Machine-learning estimates, not calculations

| crystal | system | theory | association energy for Lu_{Hf}⁺¹ + Si_{Hf}⁺¹ ⇌ (Lu_{Hf}–Si_{Hf})⁺² (> 0 is attractive) [eV] |
|---|---|---|---|
| ferroelectric orthorhombic hafnium(IV) oxide | Lu-Si pair (Lu_{Hf}–Si_{Hf}) | ML-estimated HSE06 | 0.42 |